Predictions of a model fitted to DFT for materials that may not exist:

ZrTaMo [Imma], Mo migration by the interstitial mechanism, path: the easiest by ML-r2SCAN on a learned potential's paths => migration barrier 0.5 eV
Co1 O2 Sr1 [Fdd2], O vacancy (V$_{O}$) diffusion, ion charge: -2, path: the easiest by ML-r2SCAN+U on a learned potential's paths => migration barrier 0.7 eV
As1 Cd2 Ge2 P3 [C2], diffusion of interstitial Cd, ion charge: 2, path: the easiest by ML-r2SCAN on a learned potential's paths => migration barrier 0.3 eV
KTaS5 [P21/c], K migration by the vacancy mechanism, charge: 2, path: the easiest by ML-HSE06 on a learned potential's paths => migration barrier 0.6 eV
Mo2 N1 Y1 [P6$_{3}$/mmc], Mo vacancy (V$_{Mo}$) diffusion, path: the easiest by ML-r2SCAN on a learned potential's paths => migration barrier 2.3 eV
Ag4 Au5 Mn1 [P4/mmm], diffusion of interstitial Au, path: the easiest by ML-r2SCAN on a learned potential's paths => migration barrier 0.2 eV
Fe1 Mg2 [I4/mcm], Fe vacancy (V$_{Fe}$) diffusion, path: the easiest by ML-r2SCAN on a learned potential's paths => migration barrier 0.9 eV
iridium [Fm$\bar{3}$m], Ir vacancy (V$_{Ir}$) diffusion, path: the easiest by ML-r2SCAN on a learned potential's paths => migration barrier 2.6 eV
P4 V5 [I4/m], diffusion of interstitial vanadium, path: the easiest by ML-r2SCAN on a learned potential's paths => migration barrier 0.8 eV
SiC [Pnma], Si migration by the interstitial mechanism, path: the easiest by ML-HSE06 on a learned potential's paths => migration barrier 0.9 eV
SnNb6S8 [P-3], S migration by the interstitial mechanism, path: the easiest by ML-r2SCAN+rVV10 on a learned potential's paths => migration barrier 0.9 eV
Ca3 Sn12 Y1 [P4/mmm], Ca vacancy (V$_{Ca}$) diffusion, path: the easiest by ML-r2SCAN on a learned potential's paths => migration barrier 1.4 eV